# A fitted model's guesses for real and hypothetical materials

Sn(100)/CdO(100) junction, lattice match 2; ML-r2SCAN+rVV10 (remark: this method failed a lab check); work of separation: 0.86 J/m²
Pnma YCuS2(100) on Pnma BaCO3(101); ML-r2SCAN+rVV10 (remark: this method failed a lab check); work of separation: 0.68 J/m²
Im-3m Li(110) on Cmcm TiSi2(010); ML-r2SCAN+rVV10 (remark: this method failed a lab check); work of separation: 2.44 J/m²
P-3m1 Ba5Nb4O15(0001) on P63/mmc MoTe2(0001); ML-r2SCAN+rVV10 (remark: this method failed a lab check); work of separation: 0.36 J/m²
GaP(110)/PbZrO3(001) junction; ML-r2SCAN+rVV10 (remark: this method failed a lab check); work of separation: 0.84 J/m²
K2O(111)/NdPdBi(110) junction; ML-r2SCAN+rVV10 (remark: this method failed a lab check); work of separation: 0.70 J/m²
PbF2(111)/Na2Te(111) junction; ML-r2SCAN+rVV10 (remark: this method failed a lab check); work of separation: 0.49 J/m²
LaZn(110)/CuAlS2(101) junction; ML-r2SCAN+rVV10 (remark: this method failed a lab check); work of separation: 1.72 J/m²
PrHg(100)/BaMg2Bi2(0001) junction, lattice match 2; ML-r2SCAN+rVV10 (remark: this method failed a lab check); work of separation: 1.40 J/m²
Fd-3m C(111) on Pnma SrZrO3(010); ML-r2SCAN+rVV10 (remark: this method failed a lab check); work of separation: 2.52 J/m²
Ag(111)/XeIF7(001) junction; ML-r2SCAN+rVV10 (remark: this method failed a lab check); work of separation: 0.70 J/m²
NdCd(110)/CrSi2(10-10) junction; ML-r2SCAN+rVV10 (remark: this method failed a lab check); work of separation: 2.83 J/m²
P63/m Ca5P3O12F(11-20) on Fd-3m Si(110), fit 2; ML-r2SCAN+rVV10 (remark: this method failed a lab check); work of separation: 0.87 J/m²
SrS(100)/Y3Al5O12(110) junction; ML-r2SCAN+rVV10 (remark: this method failed a lab check); work of separation: 1.23 J/m²
KZnF3(100)/BaTi2O5(10-1) junction; ML-r2SCAN+rVV10 (remark: this method failed a lab check); work of separation: 1.53 J/m²
Li(110)/NiF2(110) junction; ML-r2SCAN+rVV10 (remark: this method failed a lab check); work of separation: 1.95 J/m²
KCl(100)/InN(11-20) junction, lattice match 2; ML-r2SCAN+rVV10 (remark: this method failed a lab check); work of separation: 0.55 J/m²
YGe3(010)/VTc(100) junction, lattice match 3; ML-r2SCAN+rVV10 (remark: this method failed a lab check); work of separation: 4.58 J/m²
P63/mmc Nb2AlC(10-10) on Fd-3m Ge(111); ML-r2SCAN+rVV10 (remark: this method failed a lab check); work of separation: 1.92 J/m²
KMgH3(100)/KBr(100) junction; ML-r2SCAN+rVV10 (remark: this method failed a lab check); work of separation: 0.27 J/m²
Na(110)/FeAs2(010) junction, lattice match 2; ML-r2SCAN+rVV10 (remark: this method failed a lab check); work of separation: 1.25 J/m²
InN(11-20)/cubic CdS(110) junction; ML-r2SCAN+rVV10 (remark: this method failed a lab check); work of separation: 0.93 J/m²
P21/c HfO2(111) on P4/nmm SnO(001); ML-r2SCAN+rVV10 (remark: this method failed a lab check); work of separation: 0.48 J/m²
ScS(100)/La3GaO6(110) [Cmc2_1] junction; ML-r2SCAN+rVV10 (remark: this method failed a lab check); work of separation: 0.92 J/m²